Approximate values: calculated results with some random noise added.

Using approximate HSE06, we find that the migration barrier (in all three dimensions) for P migration by the interstitial mechanism in GaSb (F-43m, zinc-blende, charge +1) is 0.50 eV.
The approximate HSE06 functional places the binding energy (positive if they attract) (between neutral defects) for the Hf_Si-Mg_Si associate in α-quartz silica (P3_221) (remark: the host may rearrange around Hf_Si–Mg_Si(0); the host may rearrange around Mg_Si(0)) at about 1.83 eV.
Approximate r²SCAN migration barrier (in all three dimensions) for migration of the Pt interstitial in carbon (C) (Fd-3m, diamond-cubic, neutral): 4.7 eV.
For PdZn on 3C-SiC(001) (remark: this method failed its lab check), the approximate r2SCAN with HSE06 band edges electron barrier is about 0.82 eV.
The electron barrier from the lower sheet into the upper obtained with approximate r2SCAN+rVV10 with HSE06 band edges for monolayer GeSe stacked on monolayer phosphorene is about 0.81 eV.
Approximate r2SCAN+rVV10 with HSE06 band edges | MgAl2S4 on MoSe2 (remark: this method failed a lab check: barrier for holes) | hole barrier from the lower sheet into the upper | about 0.46 eV
Based on approximate HSE06, the binding energy (positive if they attract) (between neutral defects) for the Cl_C-N_i associate in 4H-silicon carbide (remark: N_i can rearrange into a lower defect) is estimated at 3.67 eV.
The value we adopt for the approximate HSE06 segregation energy (from the interior of Si) of C replacing Ge or Si at the interface between Si0.5Ge0.5 and the Si(001) substrate (areal density 1.69 × 10¹⁴ cm⁻²) (remark: the alloy is an ordered stand-in) is about -0.04 eV.
Our approximate r2SCAN+rVV10 with HSE06 band edges estimate of the electron barrier from the lower sheet into the upper for monolayer LaOBr stacked on monolayer ZrSe3 is about 2.0 eV.
The approximate r2SCAN+rVV10 with HSE06 band edges value of the valence offset (film less substrate) for cubic LuNiSb(110) deposited on tetragonal InGaSb2(100) [zincblende (110)] is 0.4 eV.
The value we adopt for the approximate r2SCAN (VASP, on a learned potential's structure, grain ang: 15, mesh ang: 32, relaxed ang: 10) segregation energy per defect of the O-doped Rh Σ19(331) grain boundary (interstitial site 1) is about -1.82 eV.
If approximate r2SCAN+rVV10 is used for Ga(010) deposited on LaB6(111), the resulting work of separation is about 1.9 J/m².
Here the shift of the electron barrier for the antimony dopant replacing silicon at site 1 of atomic plane 5 (coordinated by 4 Si) at the interface between silicon and amorphous Ti0.50Si0.50, sample 14 is given by approximate r2SCAN (Ansatz, unrelaxed, k points: 2, spin orbit: False) as -0.8 eV.
Estimated hole barrier for a-ZrO2 with a crystalline W3Mg overlayer (remark: a learned potential made the glass; doubtful) (approximate r2SCAN with HSE06 band edges): 4.5 eV.
